Y2Cd14Ga3 (space group R3m) by ML-r2SCAN meta-GGA => formation energy per atom -0.1 eV per atom
Ca4Ga3Ge(001) slab (space group Pmm2) by ML-RPBE => Ead of O using RPBE -1.3 eV
ZrNbN3 (space group Ibca), (111) surface by ML-r2SCAN meta-GGA => IP 5.5 eV
non-crystalline HfO2-Y2O3-La2O3-SiO2 (molar ratio 74.7:8.6:6.3:10.3) by ML-r²SCAN+rVV10 (remark: a learned potential made the glass) => ΔE_form -3.7 eV per atom